# Properties predicted by machine learning (not first-principles results)

Calculations on C7H4N3OTl in P21/c with ML-DFT-r2SCAN yield a predicted band gap of 2.41 eV.
With ML-DFT-r2SCAN, we obtain for Ta2Ti17Al6Si15 in Cmcm a predicted band gap of 0.00 eV.
With ML-r2SCAN+rVV10, we obtain for a film of C49 ZrSi2(010) on tetragonal SrO2(001) (remark: this method failed a lab check) a work of separation of 5.40 J/m².
With ML-r2SCAN+rVV10 with HSE06 band edges, we obtain for R-3m Bi3Se4(0001) on R3m InGaZnO4(11-20) (remark: this method failed a lab check) an electron barrier of 1.03 eV.
Calculations on the LuV–amorphous Al2O3 interface with ML-DFT-r2SCAN (remark: a learned potential made the glass; this method failed a lab check) yield an effective work function of 3.34 eV.
Calculations on LaScO3/LaGaO3 on a (001) LaScO3 substrate with an ML model of a dielectric-dependent hybrid + SOC (remark: this method failed a lab check) yield an electron barrier from the first layer into the second of -0.80 eV.
With ML-r2SCAN+rVV10, we obtain for a (01-11)-oriented surface of potassium dithionate in P321, No. 150 an ionization energy of 6.52 eV.
Calculations on CsCu10ReMoO15 in P21/c with ML-r2SCANh (remark: without LO-TO splitting) yield a top optical phonon of 839 cm-1.
With ML-DFT-r2SCAN, we obtain for Mg on amorphous SiO2 (remark: a learned potential made the glass; this method failed a lab check) an effective work function of 3.37 eV.
With ML-r2SCAN+D3, we obtain for melt-quenched amorphous Si22Sb7S71 (remark: a learned potential made the glass) a formation energy of -0.45 eV/atom.
Calculations on a (112)-oriented surface of NbNi3Se5 in Pmn21, No. 31 with ML-r2SCAN+rVV10 yield a surface energy of 0.71 J/m2.
With ML-DFT-r2SCAN, we obtain for Ga and Fe on each other's sites in V7Fe17Ga8 in I4mm (charge: 0) an energy to exchange two nearby atoms of -0.12 eV.
With ML-r2SCAN+rVV10 with HSE06 band edges, we obtain for I41/a SrMoO4(101) on Pm-3m BaSnO3(100) a valence offset (film less substrate) of -1.16 eV.
Calculations on the largely disordered HfNi–amorphous ZrO2 interface, with 4.5 interfacial O atoms per nm² with ML-DFT-r2SCAN (remark: a learned potential made the glass; this method failed a lab check) yield an effective work function of 3.59 eV.
With ML-DFT-r2SCAN, we obtain for crystalline Nb3Cr on amorphous HfO2 (remark: a learned potential made the glass; this method failed a lab check) an effective work function of 3.78 eV.
Calculations on cesium tetrabromomanganate(II) in P21/m, No. 11 with ML-r2SCAN+U+rVV10 yield an energy of formation of -1.73 eV/atom.
Calculations on a (0001)-oriented surface of Sn5Se6 in R-3m, No. 166 with ML-RPBE yield an adsorption energy of H by RPBE of 0.59 eV.
With ML-r2SCAN+rVV10, we obtain for melt-quenched amorphous Al0.64Si0.36O0.84N0.56 (remark: a learned potential made the glass) a Young's modulus of 177 GPa.
Calculations on Ca12MgCu5 in Immm, No. 71 with ML-DFT-r2SCAN yield a plasma frequency of 2.59 eV.
With ML-DFT-HSE06, we obtain for O vacancy in Hf2Ge3O10 in P-3 (remark: further charges may be stable) a transition level above valence band (0/-1) of 4.98 eV.
With ML-DFT-HSE06, we obtain for Ba2Ag2CdO2Se2 in I4/mmm, No. 139 a predicted band gap of 1.29 eV.
Calculations on Tc_Sn in SrSnS3 in Pnma, No. 62 (in the growth that favours it most) with ML-r2SCAN with HSE06 band edges (remark: further charges may be stable) yield a formation energy with Fermi level in mid gap of 0.60 eV.
With ML-r2SCAN+rVV10, we obtain for 1L Sb2Te3 in contact with TiN(110) a unrelaxed work of separation of 1.62 J/m².
With ML-r2SCAN+rVV10 with HSE06 band edges, we obtain for orthorhombic NiSi(111) on a rhombohedral AlF3(10-14) substrate (remark: this method failed a lab check) an electron barrier of 3.48 eV.
Calculations on melt-quenched amorphous 35.1Ta2O5-52.7TeO2-12.2SnO2 (mol%) with ML-r2SCAN+rVV10 (remark: a learned potential made the glass) yield a formation energy of -2.24 eV/atom.
Calculations on Ag2RuSn in P4/mmm, No. 123 with ML-DFT-r2SCAN yield an energy of formation of 0.12 eV/atom.
With ML-r2SCAN+U, we obtain for CdCoO(PO4) in C2/m, No. 12 a mean electron mass of 8.8 m_e.
Calculations on RbRhTe2 in P-1, No. 2 with ML-r2SCAN+rVV10 yield an energy of formation of -0.69 eV/atom.
With ML-r2SCAN+rVV10, we obtain for melt-quenched amorphous 36.9GeO2-30.8TiO2-29.7TeO2-2.6Nb2O5 (mol%) (remark: a learned potential made the glass) a formation energy of -2.05 eV/atom.
Calculations on a (11-20)-oriented surface of BaGe7Te8 in R3m, No. 160 with an ML model of the study of adsorption in HSE06+D4 (starting from r2SCAN+rVV10's structures) yield an adsorption energy of O by HSE06+D4 of 0.84 eV.
With an ML model of a dielectric-dependent hybrid + SOC, we obtain for β-Al0.75Ga1.25O3/β-In0.5Ga1.5O3 on β-Al0.5Ga1.5O3(010) (remark: this method failed a lab check) a hole barrier from the first layer into the second of -0.07 eV.
Calculations on interstitial S in KNaS in Pnma with ML-r2SCAN+rVV10 with HSE06 band edges (remark: further charges may be stable) yield a transition level above valence band (+1/0) of 0.46 eV.